Compound, Space group, Case, Functional, Remark, Result
non-crystalline Ta0.83Sc0.17Ox, -, -, ML-r2SCAN+rVV10, a learned potential made the glass, Young's modulus 96 GPa
interface between crystalline Ni3Tc and a-Al2O3, -, -, ML-r²SCAN, a learned potential made the glass; this method failed a lab check, effective work function of the metal on the dielectric 4.75 eV
Ba2SrMoO6, P21/c, -, ML-r2SCANh, -, ion-clamped dielectric constant 4.20
AgCrHfS4, P2, point defect P_S, ML-HSE06, further charges may be stable, trap level Et − Ev (0/-) 0.39 eV
TiW2AlC2, P63/mmc, "neutral point defect V_Al, Al-rich", ML-r²SCAN, -, formation energy 2.14 eV
Y3Si5/InAlP2(110), -, -, ML-r²SCAN, -, interface energy per unit area -0.12 J m⁻²
Hf5Sn3/H-terminated diamond(111), -, -, ML-r²SCAN, -, interface energy per unit area 0.25 J m⁻²
Fm-3m Rb2PtCl6(110)/Pnma ThSe2(100) interface, -, -, ML-r2SCAN+rVV10 with HSE06 band edges, -, valence band offset ΔEv (positive if lower in ThSe2) -1.99 eV
LaSc2Ga3Pd6, Fmmm, -, ML-r²SCAN, -, modulus of rigidity (G) 41.9 GPa
SrZrAl8Pt2, Amm2, -, ML-r²SCAN, -, resistivity ρ at 300 K 24.1 μΩ cm
two-layer Ni2PSe2 slab, -, -, ML-r2SCAN+rVV10, this method failed a lab check, work of adhesion 0.366 J m⁻²
Pr(CrO4)Cl, P21/c, "(010) surface plane, from the bulk band edges", ML-r²SCAN, 4f levels left out, valence band maximum below the vacuum level 7.95 eV